Output of a DFT surrogate for known or invented materials (not first-principles results):

At the ML-r2SCAN level, CuGa2Si2 [Cmcm] shows a plasma frequency of 5.83 eV.
According to ML-r2SCAN, tetragonal In₈Ge₅Sn [I4̄, No. 82] has a plasma frequency of 1.84 eV.
At the ML-r2SCAN level, Ba2CuGa3 [Pmm2] shows a plasma frequency of 3.21 eV.
At the ML-r2SCAN level, Ti6Ni5Cu [Cmce] shows a plasma frequency of 3.35 eV.
At the ML-r2SCAN level, rhombohedral zirconium copper telluride ZrCu₈Te₃ [R3m, No. 160] shows a plasma frequency of 1.79 eV.
According to ML-r2SCAN, orthorhombic BaSrZn₅Fe₅Pd₄ [Immm, No. 71] has a plasma frequency of 3.25 eV.
At the ML-r2SCAN level, TiCoAuZn [F-43m] shows a plasma frequency of 2.92 eV.
According to ML-r2SCAN, orthorhombic La-Be-Pd compound La₃Be₈Pd₃ [Immm, No. 71] has a plasma frequency of 3.35 eV.
According to ML-r2SCAN, VRh3Pt12 [P4/mmm] has a plasma frequency of 5.02 eV.
At the ML-r2SCAN level, orthorhombic Ti-Mn-Ir compound Ti₅MnIr₆ [Cmcm, No. 63] shows a plasma frequency of 3.19 eV.
According to ML-r2SCAN, Cs3CuAg3PdF14 [C2/m] has a plasma frequency of 0.90 eV.
At the ML-r2SCAN level, monoclinic Rh-Cu compound Rh₃Cu [C2/m, No. 12] shows a plasma frequency of 6.21 eV.
According to ML-r2SCAN, tetragonal Al-Co-Ru-Rh compound Al₃CoRuRh [I4/mmm, No. 139] has a plasma frequency of 4.50 eV.
According to ML-r2SCAN, trigonal Er-Hf-Ni-Sn compound ErHf₇Ni₃₆Sn₄ [P3̄m1, No. 164] has a plasma frequency of 1.88 eV.
At the ML-r2SCAN+U+rVV10 level, ScVF2 [R-3m] shows a plasma frequency of 2.19 eV.
According to ML-r2SCAN, tetragonal Y-Ta-Fe-Pt compound YTa₆Fe₁₀Pt₁₂ [I4/mmm, No. 139] has a plasma frequency of 3.00 eV.
According to ML-r2SCAN, RhNi2Cu8 [C2/m] has a plasma frequency of 4.45 eV.
At the ML-r2SCAN level, orthorhombic Ir-Cu-Al compound Ir₂Cu₂Al₇ [Imm2, No. 44] shows a plasma frequency of 4.37 eV.
At the ML-r2SCAN level, Ta6AlSb [Pm-3] shows a plasma frequency of 3.76 eV.
At the ML-r2SCAN level, cubic Fe-Rh compound Fe₃Rh [Fm3̄m, No. 225] shows a plasma frequency of 5.56 eV.
According to ML-r2SCAN, orthorhombic Mg-Pt-Zn compound Mg₅Pt₆Zn [Cmmm, No. 65] has a plasma frequency of 6.70 eV.
According to ML-r2SCAN, Sr3Sc2TaO9 [P-3m1] has a plasma frequency of 1.38 eV.
According to ML-r2SCAN, monoclinic Mo₄PdRu₄Au₃C₃ [C2/m, No. 12] has a plasma frequency of 3.58 eV.
According to ML-r2SCAN, tetragonal La-Cu-Sn compound LaCuSn [P4/nmm, No. 129] has a plasma frequency of 2.07 eV.